1. In0.3125Al0.6875As0.3125Sb0.6875/ZnTe on InP(001): ML-HSE06 + spin-orbit coupling (remark: this method failed a lab check) hole barrier from In0.3125Al0.6875As0.3125Sb0.6875 into ZnTe 0.41 eV
2. GaAs0.375Sb0.625/InP on In0.5Al0.5As(001): ML-HSE06 + spin-orbit coupling (remark: this method failed a lab check) hole barrier from GaAs0.375Sb0.625 into InP 0.95 eV
3. In0.9375Ga0.0625As0.625P0.375/Ga0.1875In0.8125As heterojunction on GaAs(001): ML-HSE06 + spin-orbit coupling (remark: this method failed a lab check) hole barrier from In0.9375Ga0.0625As0.625P0.375 into In0.8125Ga0.1875As -0.16 eV
4. In0.1875Al0.1875Ga0.625As0.5Sb0.5/GaSb heterojunction on GaSb(001): ML-HSE06 + spin-orbit coupling (remark: this method failed a lab check) hole barrier from In0.1875Al0.1875Ga0.625As0.5Sb0.5 into GaSb -0.23 eV
5. ZnO/Ga0.75In0.25N heterojunction on GaN(0001): ML-HSE06 + spin-orbit coupling (remark: this method failed a lab check) hole barrier from ZnO into In0.25Ga0.75N -0.15 eV
6. GaP0.125As0.875/Hg0.5Zn0.375Mg0.125S heterojunction on GaAs0.3125P0.6875(001): ML-HSE06 + spin-orbit coupling (remark: this method failed a lab check) hole barrier from GaAs0.875P0.125 into Hg0.5Zn0.375Mg0.125S 1.06 eV
7. In0.125Ga0.875As0.8125P0.1875/Al0.5625In0.4375As heterojunction on GaP(110): ML-HSE06 + spin-orbit coupling (remark: this method failed a lab check) hole barrier from In0.125Ga0.875As0.8125P0.1875 into In0.4375Al0.5625As 0.09 eV
8. In0.625Al0.1875Ga0.1875As/GaSb0.9375As0.0625 heterojunction on InP(001): ML-HSE06 + spin-orbit coupling (remark: this method failed a lab check) hole barrier from In0.625Al0.1875Ga0.1875As into GaAs0.0625Sb0.9375 -0.88 eV
9. GaP/In0.5Al0.25Ga0.25P heterojunction on In0.8125Al0.1875P(001): ML-HSE06 + spin-orbit coupling (remark: this method failed a lab check) hole barrier from GaP into In0.5Al0.25Ga0.25P 0.37 eV
10. MgSe/AlSb0.3125As0.6875 heterojunction on InP(001): ML-HSE06 + spin-orbit coupling (remark: this method failed a lab check) hole barrier from MgSe into AlAs0.6875Sb0.3125 -1.93 eV
11. In0.75Al0.0625Ga0.1875P/Al0.875In0.125As heterojunction on Al0.0625Ga0.9375As(001): ML-HSE06 + spin-orbit coupling (remark: this method failed a lab check) hole barrier from In0.75Al0.0625Ga0.1875P into In0.125Al0.875As -0.01 eV
12. Ga0.0625In0.9375P/AlAs heterojunction on InP(001): ML-HSE06 + spin-orbit coupling (remark: this method failed a lab check) hole barrier from In0.9375Ga0.0625P into AlAs -0.05 eV
13. Ge/InP heterojunction on GaAs(001): ML-HSE06 + spin-orbit coupling (remark: this method failed a lab check) hole barrier from Ge into InP 0.80 eV
14. Ga0.5625In0.4375As/In0.5Ga0.5As0.75P0.25 heterojunction on In0.875Al0.125As(001): ML-HSE06 + spin-orbit coupling (remark: this method failed a lab check) hole barrier from In0.4375Ga0.5625As into In0.5Ga0.5As0.75P0.25 0.06 eV
15. CdSe/CdTe0.3125Se0.6875 heterojunction on GaP0.125Sb0.875(110): ML-HSE06 + spin-orbit coupling (remark: this method failed a lab check) hole barrier from CdSe into CdSe0.6875Te0.3125 -0.48 eV
16. In0.5Al0.5As0.625Sb0.375/Al0.9375Ga0.0625As0.25Sb0.75 heterojunction on InAs(001): ML-HSE06 + spin-orbit coupling (remark: this method failed a lab check) hole barrier from In0.5Al0.5As0.625Sb0.375 into Al0.9375Ga0.0625As0.25Sb0.75 -0.04 eV